Estimated by a model fitted to DFT

bixbyite In2O3, Mo_In-Re_In pair by estimated HSE06 -> binding energy (positive if they attract) (Mo_In(+1) + Re_In(+1) → Mo_In–Re_In(+2)) 0.04 eV
m-HfO2, Hf vacancy next to a Cu atom at an interstitial site by estimated HSE06 -> binding energy with the Fermi level at the conduction band's bottom 1.54 eV
hafnon, HfSiO4, Pd_int with charge +1 by surrogate r2SCAN -> migration barrier 0.51 eV
Al2O3 (R-3c), Mn migration by the interstitial mechanism, corundum, charge +2 by surrogate HSE06 -> rate-limiting migration barrier 3.44 eV
hexagonal La2O3 (P-3m1), Ti in place of one La atom beside Ga in place of one La atom by surrogate HSE06 -> E_B (neutral) 0.2 eV
hexagonal GaN, substitutional Re on the Ga sublattice beside As substituting for N by ML-estimated HSE06 (remark: shallow levels aren't counted) -> transition level above valence band (+1/0) 2.51 eV
α-quartz SiO2, I on O moving with a neighbouring V_O [+3] by ML-r2SCAN -> migration energy 3.82 eV
wurtzite ZnO (P63mc), H_i interstitial beside an extra, interstitial F atom by surrogate HSE06 -> charge-neutral pair binding energy 3.02 eV